{"compound": "R-3m KErTe₂(0001)/I-42d CuAlSe₂(110) heterojunction", "method": "ML-r2SCAN+rVV10 with HSE06 band edges", "remark": "4f levels left out", "valence offset (film less substrate) [eV]": 2.15}
{"compound": "P63/mmc WS2(0001) on P-3m1 La2O2S(0001), fit 2", "method": "ML-r2SCAN+rVV10 with HSE06 band edges", "valence offset (film less substrate) [eV]": 0.35}
{"compound": "C2/m SrBi2O4(100) on I4/m XeIF7(110), fit 2", "method": "ML-r2SCAN+rVV10 with HSE06 band edges", "valence offset (film less substrate) [eV]": 3.16}
{"compound": "Fm-3m NaF(100) on I-4 ZnAl2Se4(001), fit 2", "method": "ML-r2SCAN+rVV10 with HSE06 band edges", "valence offset (film less substrate) [eV]": -4.52}
{"compound": "I-42d MgGeP₂(001)/I4/mmm Ca₄Sb₂O(001) heterojunction, fit 2", "method": "ML-r2SCAN+rVV10 with HSE06 band edges", "valence offset (film less substrate) [eV]": -0.53}
{"compound": "F-43m GaP(111)B on P-6m2 InTe(0001)", "method": "ML-r2SCAN+rVV10 with HSE06 band edges", "valence offset (film less substrate) [eV]": 0.53}
{"compound": "Fd-3m La₂Zr₂O₇(110)/F-43m GaN(110) heterojunction", "method": "ML-r2SCAN+rVV10 with HSE06 band edges", "valence offset (film less substrate) [eV]": -1.17}
{"compound": "Pn-3m Cu₂O(110)/Fm-3m PbS(100) heterojunction", "method": "ML-r2SCAN+rVV10 with HSE06 band edges", "valence offset (film less substrate) [eV]": -0.17}
{"compound": "P6₃mc InN(0001)A/R-3m CuInO₂(01-12) heterojunction", "method": "ML-r2SCAN+rVV10 with HSE06 band edges", "valence offset (film less substrate) [eV]": -0.23}
{"compound": "P4/nmm PbClF(001) on Pm-3m SrZrO3(110), fit 2", "method": "ML-r2SCAN+rVV10 with HSE06 band edges", "valence offset (film less substrate) [eV]": -0.25}
{"compound": "R-3m YOF(01-12) on R-3m Ge4As2Te7(0001)", "method": "ML-r2SCAN+rVV10 with HSE06 band edges", "valence offset (film less substrate) [eV]": -3.22}
{"compound": "Pm-3m BaZrO3(100) on P4/nmm CaHBr(001)", "method": "ML-r2SCAN+rVV10 with HSE06 band edges", "valence offset (film less substrate) [eV]": 1.50}
{"compound": "Fm-3m TmN(100)/R-3c GaF₃(01-12) heterojunction", "method": "ML-r2SCAN+rVV10 with HSE06 band edges", "remark": "4f levels left out", "valence offset (film less substrate) [eV]": 6.71}
{"compound": "Cmm2 V₂MoO₈(010)/Fd-3m Si(110) heterojunction", "method": "ML-r2SCAN+rVV10 with HSE06 band edges", "valence offset (film less substrate) [eV]": -1.27}
{"compound": "R-3c AlF₃(01-12)/R3m RbIO₃(11-20) heterojunction", "method": "ML-r2SCAN+rVV10 with HSE06 band edges", "valence offset (film less substrate) [eV]": -4.03}
{"compound": "Cmc2₁ Ge₂ON₂(010)/P4₂/nmc ZrO₂(101) heterojunction", "method": "ML-r2SCAN+rVV10 with HSE06 band edges", "valence offset (film less substrate) [eV]": 0.98}